Estimates for ideal, clean interfaces

formula, theory, work of separation [J m⁻²]
L12 VIr3(110) grown on L12 NbRh3(110), estimated r²SCAN+rVV10, 7.1
β′-TaRu(111) grown on trigonal V6C5(0001), estimated r²SCAN+rVV10, 5.06